Output of a DFT surrogate for known or invented materials (not simulated directly):

film of cubic LiZn(110) on cubic BAs(110) by ML-r2SCAN+rVV10 with HSE06 band edges (remark: this method failed a lab check) -> n-SBH 1.38 eV
film of tetragonal WSi2(101) on rhombohedral RbYS2(10-14) by ML-r2SCAN+rVV10 with HSE06 band edges (remark: this method failed a lab check) -> n-SBH 0.99 eV
film of hexagonal V2AlC(0001) on tetragonal GeO2(100) by ML-r2SCAN+rVV10 with HSE06 band edges (remark: this method failed a lab check) -> n-SBH -0.09 eV
film of hexagonal Mg(10-11) on trigonal PtS2(0001) by ML-r2SCAN+rVV10 with HSE06 band edges (remark: this method failed a lab check) -> n-SBH 0.58 eV
film of cubic FeCo(110) on hexagonal MoS2(0001) by ML-r2SCAN+rVV10 with HSE06 band edges (remark: this method failed a lab check) -> n-SBH 0.65 eV
I4/mcm TiSb2(112) on P3121 Se(10-10) by ML-r2SCAN+rVV10 with HSE06 band edges (remark: this method failed a lab check) -> n-SBH 1.06 eV
film of cubic V(111) on cubic BaS(100) by ML-r2SCAN+rVV10 with HSE06 band edges (remark: this method failed a lab check) -> n-SBH 0.16 eV
Pm-3m ZrRh3(111) on Pmc21 AlGaN2(010) [wurtzite (10-10)] by ML-r2SCAN+rVV10 with HSE06 band edges (remark: this method failed a lab check) -> n-SBH 2.19 eV
film of trigonal Ag2F(10-10) on SiO2(101) [P4_12_12], fit 2 by ML-r2SCAN+rVV10 with HSE06 band edges (remark: this method failed a lab check) -> n-SBH 3.61 eV
Im-3m Nb(100) on P-4m2 Si3Ge(210) [diamond structure (310)] by ML-r2SCAN+rVV10 with HSE06 band edges (remark: this method failed a lab check) -> n-SBH 0.42 eV
film of cubic SrPd2(100) on cubic BAs(110) by ML-r2SCAN+rVV10 with HSE06 band edges (remark: this method failed a lab check) -> n-SBH 1.40 eV
film of hexagonal Sr(10-10) on orthorhombic ZnSiN2(120), fit 2 by ML-r2SCAN+rVV10 with HSE06 band edges (remark: this method failed a lab check) -> n-SBH 2.35 eV
P63/mmc ZrNi3(10-10) on P2/c YTaO4(001), fit 2 by ML-r2SCAN+rVV10 with HSE06 band edges (remark: this method failed a lab check) -> n-SBH 1.18 eV
R-3m Ti5Al2C3(0001) on Ia-3 Sc2O3(110) by ML-r2SCAN+rVV10 with HSE06 band edges (remark: this method failed a lab check) -> n-SBH 1.00 eV
film of cubic LaMg(100) on tetragonal InPS4(100) by ML-r2SCAN+rVV10 with HSE06 band edges (remark: this method failed a lab check) -> n-SBH 1.22 eV
film of cubic TaN(100) on cubic InP(110) by ML-r2SCAN+rVV10 with HSE06 band edges (remark: this method failed a lab check) -> n-SBH 0.52 eV